Machine-learning estimates, not calculations

m-HfO2, Mn replacing a Hf atom next to Re at a Hf site by ML-predicted HSE06 → binding energy (positive if they attract) (between neutral defects) 2.66 eV
α-Al2O3, nearest-neighbor pair of silicon on the aluminum site and antimony substituting for aluminum by surrogate HSE06 → binding energy of the complex formed via Sb_Al(-2) + Si_Al(-1) → Sb_Al–Si_Al(-3) 1.04 eV
zinc-blende GaAs, Ti_Ga substitutional defect directly beside Mg on the Ga sublattice by ML-estimated HSE06 → binding energy (positive if they attract) (Mg_Ga(-1) + Ti_Ga(+1) → Mg_Ga–Ti_Ga(0)) 0.34 eV
4H-SiC, Co on C's site next to Fe on Si's site by ML-estimated HSE06 → association energy for Co_C(0) + Fe_Si(-1) → Co_C–Fe_Si(-1) 1.46 eV
α-quartz SiO2, nearest-neighbor pair of boron on the silicon site and arsenic at a silicon site by estimated HSE06 → binding energy evaluated at the conduction band's bottom -0.58 eV
crystalline InGaZnO4, with Ga and Zn ordered in rows, first-neighbour pair formed by B substituting for Ga and one Si atom in place of a host In atom by ML-predicted HSE06 → binding energy (positive if they attract) (Fermi level at mid-gap) 0.17 eV